Task: estimate the ML-r2SCAN result for HfY₅Ga₆ (space group Immm, #71).
Answer: R at λ = 550 nm 61.2 %

Task: estimate the ML-r2SCAN result for KYInAl (space group F-43m, #216).
Answer: R at λ = 550 nm 58.9 %

Q: What does ML-r2SCAN give for La₃Ni₂Rh₄ (space group P-1, #2)?
A: The R at λ = 550 nm is 56.7 %.

Q: What does ML-r2SCAN give for Ba3Cu3PdGe2 (space group P4/mmm)?
A: The R at λ = 550 nm is 45.4 %.